Machine-learning estimates for materials that may not exist (not simulated directly)

ML-r²SCAN run on Ca3Mg18Zn2Ni9Rh15 (Im-3m) finished: plasma frequency = 3.6 eV
ML-r2SCAN+rVV10 run on AsBr2Cu (103) surface (I-42d, #122) finished: surface energy σ = 0.2 J m-2
ML-r²SCAN run on CF8Sn (Pc, #7) finished: ion-clamped dielectric constant (r²SCAN) = 2.0
ML-r2SCAN+rVV10 run on K6Na12P5Sb (R3m, #160) finished: electron effective mass m* = 0.19 m0
ML-r²SCAN run on Si30AsPC16N16 (Pm) finished: E_f = -0.7 eV atom⁻¹
ML-r2SCAN+rVV10 run on CuAu3 (110) on top of Li3As (0001) (remark: this method failed a lab check) finished: interfacial work of separation = 1.6 J m-2
ML-r2SCAN+rVV10 with HSE06 band edges run on Nb2O5 (111)/Ir (111) interface finished: Schottky barrier Φn = 0.9 eV
ML-r2SCAN with HSE06 band edges run on VIr3 on β-Ga2O3(-201) (remark: this method failed a lab check) finished: Schottky barrier Φn = 0.4 eV
ML-r2SCAN+rVV10 run on Ag6FrKRb4Sb4 (R-3m, #166) finished: electron effective mass m* = 0.3 m0
ML-HSE06 + SOC run on Zn0.375Cd0.375Mg0.25Se/In0.3125Ga0.6875As heterojunction, (110) orientation, at the in-plane lattice constant of InP (remark: this method failed a lab check) finished: VBO (first layer − the second layer) = -1.2 eV
ML-r2SCAN with HSE06 band edges run on YIr–AlGaSb2 (110) interface (remark: this method failed a lab check) finished: Schottky barrier Φn = 0.3 eV
ML-r2SCAN+rVV10 run on zinc scandium indium sulfide ZnScInS3 (Cmcm, #63), (010) slab finished: surface energy σ = 0.3 J m-2
ML-r²SCAN run on Cu2ZnGeS4 (I-4) finished: average linear thermal expansion coefficient at 300 K = 10 10⁻⁶/K
ML-HSE06 run on perovskite NdO3Sc finished: static relative permittivity = 24
an ML model of the study of adsorption in HSE06+D4 (starting from r2SCAN's structures) run on lithium gallium phosphide Li3GaP2 (Cmce, #64), (131) slab finished: ΔE_ads of O (HSE06-D4) = 0.0 eV
ML-r2SCAN with HSE06's shift run on melt-quenched amorphous 52TeO2–20TiO2–15BaO–13SiO2 (mol%) (remark: a learned potential made the glass; this method failed a lab check) finished: estimated Tauc gap = 3.7 eV
ML-r²SCAN run on amorphous SiO2/HfO2 stack with an oxide layer whose cations are 50% barium and 50% gadolinium (remark: a learned potential made the glass; this method failed a lab check; the HfO2 is largely crystalline) finished: Vth shift = -0.97 V
ML-G0W0 with spin-orbit coupling run on B2Na2O10SSc2 (P-3m1, #164) finished: estimated band gap = 7.1 eV
ML-r2SCAN+rVV10 with HSE06 band edges run on MgF2 (100) on top of TaON (100) finished: VBO (film − the substrate) = -3.9 eV
an ML model of a learned potential run on amorphous Y56Se44 oxynitride with 21% N finished: density ρ = 4.8 g/cm3
ML-DD-RSH-CAM with spin-orbit coupling run on AlCaN3Si (P2_1, #4) finished: estimated band gap = 5.8 eV
ML-r²SCAN run on strontium scandium tantalum oxide Sr4ScTaO8 (Cmmm, #65), (010) slab finished: VBM depth below vacuum = 3.9 eV
ML-r²SCAN run on LaB6 on In2AsP(001) finished: interface energy = 0.7 J m-2
ML-r²SCAN run on Dy-Cr-Ga-Pd compound Dy2CrGa3Pd6 (Pmma, #51) finished: electron-phonon resistivity at 300 K = 60 μΩ·cm